## Sr5Al10InGa2Pd4 (No. 6)
ML-DFT (r2SCAN) results
bulk modulus K: 62 GPa

## BaYAgTe2Se (No. 12)
ML-r²SCAN+rVV10 results
bulk modulus K: 44 GPa

## LiAl2V3O8 (No. 166)
ML-DFT (r2SCAN) results
bulk modulus K: 192 GPa

## Sc2Al3BiB2O12 (R32)
ML-DFT (r2SCAN) results
bulk modulus K: 202 GPa

## Sr3Sc3RuRh (No. 139)
ML-DFT (r2SCAN) results
bulk modulus K: 29 GPa

## MgBi4Sn6 (No. 121)
ML-DFT (r2SCAN) results
bulk modulus K: 36 GPa

## ScZnCo (No. 194)
ML-DFT (r2SCAN) results
bulk modulus K: 97 GPa

## Ca3Y12Pd4S (P-42m)
ML-DFT (r2SCAN) results
bulk modulus K: 47 GPa

## In2Fe13Rh9 (Immm)
ML-DFT (r2SCAN) results
bulk modulus K: 187 GPa

## SrPd3Ge (Cmcm)
ML-DFT (r2SCAN) results
bulk modulus K: 98 GPa

## DyMgZn7Cu2Sb2 (No. 10)
ML-DFT (r2SCAN) results
bulk modulus K: 76 GPa

## Sc6Zn2ON (No. 225)
ML-DFT (r2SCAN) results
bulk modulus K: 111 GPa

## Bi4Te2Se (No. 166)
ML-r²SCAN+D4 results
bulk modulus K: 32 GPa

## LaAlTeO6 (No. 149)
ML-DFT (r2SCAN) results
bulk modulus K: 150 GPa

## CsRb2AgS2 (No. 58)
ML-r²SCAN+rVV10 results
bulk modulus K: 19 GPa

## KLaP4O12 (No. 4)
ML-DFT (r2SCAN) results
bulk modulus K: 47 GPa

## CuPd2PtSe4S2 (No. 146)
ML-DFT (r2SCAN) results
bulk modulus K: 96 GPa

## ScMg7 (No. 139)
ML-DFT (r2SCAN) results
bulk modulus K: 42 GPa

## Y16SbRh9Se14 (No. 11)
ML-DFT (r2SCAN) results
bulk modulus K: 85 GPa

## Ba2V2Fe3SbP4O24 (No. 146)
ML-r²SCAN+U results
bulk modulus K: 85 GPa

## Hf2BeCN (No. 194)
ML-DFT (r2SCAN) results
bulk modulus K: 238 GPa

## NNiAs3 (No. 107)
ML-DFT (r2SCAN) results
bulk modulus K: 80 GPa

## K10Mn3Hg2F20 (No. 194)
ML-r²SCAN+U results
bulk modulus K: 42 GPa

## Cu6Sn5O16 (P-1)
ML-r²SCAN+rVV10 results
bulk modulus K: 154 GPa